Estimates from a network trained on simulations for real and hypothetical materials (not simulated directly):

At the ML-HSE06 level, monoclinic Si6Ag6B6Te9Se5 (space group Pc) shows an estimated band gap of 1.30 eV. According to ML-HSE06, tetragonal FrMnBi (space group P4/nmm) has an estimated band gap of 0.97 eV. At the ML-GW (G₀W₀@r²SCAN) level, Ca2Ge (space group Pnma) shows an estimated band gap of 1.00 eV. According to ML-HSE06, trigonal AgNiAlBr6 (space group P-31c) has an estimated band gap of 3.14 eV. At the ML-HSE06 level, Rb2(SeH)I (space group R3m) shows an estimated band gap of 4.17 eV. According to ML-HSE06, CaLaPS (space group R3m) has an estimated band gap of 1.33 eV. According to ML-HSE06, cubic Li4Be3(AsO4)3Br (space group P-43n) has an estimated band gap of 6.29 eV. At the ML-HSE06 level, monoclinic C11H11BrO2S (space group P2_1) shows an estimated band gap of 4.40 eV. According to ML-HSE06, Cu4SiGeO8 (space group I-42m) has an estimated band gap of 3.63 eV. According to ML-HSE06, tetragonal Sn3As4 (space group I-42m) has an estimated band gap of 0.62 eV. At the ML-DD-r²SCANH with spin-orbit coupling level, orthorhombic In5As3P2 (space group Cmc2_1) shows an estimated band gap of 0.79 eV. At the ML-DD-r²SCANH with spin-orbit coupling level, hexagonal ThSb2O7 (space group P6_3) shows an estimated band gap of 5.13 eV. At the ML-HSE06 level, La6Ag2Al (space group Immm) shows an estimated band gap of 0.00 eV. According to ML-HSE06, monoclinic LiCrB2O5(OH) (space group C2) has an estimated band gap of 2.31 eV. According to ML-G0W0 with spin-orbit coupling, triclinic NiZnAg30 (space group P1) has an estimated band gap of 0.64 eV. According to ML-HSE06, orthorhombic Lu4GaTe3 (space group Cmmm) has an estimated band gap of 0.00 eV. At the ML-HSE06 level, monoclinic HgSb2S4 (space group C2) shows an estimated band gap of 2.15 eV. According to ML-HSE06, tetragonal Li7Ag32InF40 (space group P-4) has an estimated band gap of 0.83 eV. According to ML-HSE06, cubic K3In3Si20 (space group Pm-3n) has an estimated band gap of 0.91 eV. At the ML-DD-r²SCANH with spin-orbit coupling level, monoclinic Mg4Se3Te (space group C2/m) shows an estimated band gap of 2.30 eV. According to ML-HSE06, triclinic C18H16Cl2N4O2S2 (space group P-1) has an estimated band gap of 3.42 eV. According to ML-HSE06, monoclinic CsTlCdCoBr6 (space group P2_1/m) has an estimated band gap of 3.50 eV. According to ML-HSE06, trigonal KCoPt2O6 (space group P-31m) has an estimated band gap of 3.65 eV. According to ML-HSE06, MgGaAlSe4 (space group I-4) has an estimated band gap of 3.27 eV. According to ML-HSE06, trigonal BeSnBi2 (space group P3m1) has an estimated band gap of 0.00 eV. According to ML-HSE06, orthorhombic Ho2CuSbSe5 (space group Pnma) (remark: 4f levels left out) has an estimated band gap of 1.52 eV. At the ML-HSE06+D3 level, RbGaAl2As2S2 (space group I-4m2) shows an estimated band gap of 2.36 eV. According to ML-HSE06, orthorhombic PbB2O4 (space group Pbcn) has an estimated band gap of 4.73 eV. At the ML-HSE06 level, monoclinic Co2PS6 (space group C2/m) shows an estimated band gap of 0.00 eV. According to ML-DD-r²SCANH with spin-orbit coupling, tetragonal CrZrSbO6 (space group P4_2nm) has an estimated band gap of 4.86 eV. According to ML-HSE06, tetragonal Tl2SnTe2F2 (space group P-4m2) has an estimated band gap of 0.83 eV. At the ML-HSE06 with spin-orbit coupling level, tetragonal Na2InAlS4 (space group I-4) shows an estimated band gap of 3.75 eV.